Output of a DFT surrogate for possibly hypothetical materials (not simulated directly):

Crystal, Symmetry, Functional, Intensity reflection coefficient at 633 nm [%]
ScIr₂Al₂, P4/mbm, ML-r²SCAN, 54
CaMg3Ti, Cmmm, ML-r²SCAN, 69
Na₁₂Ta₃Si₇Pd₃, Imm2, ML-r²SCAN, 43
SrPtAgGa₂, P4/nmm, ML-r²SCAN, 69